Approximate values: calculated results with some random noise added.

Q: What is the approximate r2SCAN+rVV10 with HSE06 band edges ΔE_c (PtSSe relative to WSeTe) for the PtSSe/WSeTe vdW heterojunction? A: about -0.68 eV.
The approximate HSE06 hybrid DFT number for the transition level ε(0/+) measured from the VBM of manganese on the gallium site neighboring tin on the gallium site in wurtzite gallium nitride is 1.29 eV.
Note on nitrogen on the carbon site neighboring the silicon vacancy in 3C-silicon carbide (F-43m) (remark: v_Si can rearrange into a lower defect): binding energy (isolated defects minus complex) for (N_{C}-V_{Si})[-] from N_{C}[+] + V_{Si}[-] + e⁻ with approximate HSE06 hybrid DFT is 2.60 eV.
When a Σ3(112) grain boundary in W with F at interstitial site 1, Si at interstitial site 3 and substitutional S at the compressed site, in a 3-fold supercell is treated with approximate r2SCAN meta-GGA, the mean segregation energy ΔE_seg per point defect is -0.3 eV.
Result for fluorine on the oxygen site neighboring scandium on the zirconium site in m-zirconia, approximate r2SCAN meta-GGA level, lowest energy found at a separation of 5.02 Å relative to the nearest-neighbor pair (charge state 0): about 0.47 eV.
Approximate HSE06 hybrid DFT binding energy (isolated defects minus complex) for neutral pair from neutral constituents for carbon on the nitrogen site neighboring magnesium on the boron site in hexagonal boron nitride: about 0.98 eV.
For the E_mig along [0 0 1] of interstitial gallium (Ga_{i}) diffusion in silica (SiO2) (P3_221, α-quartz, +1 charge state), approximate r2SCAN meta-GGA yields 0.32 eV.
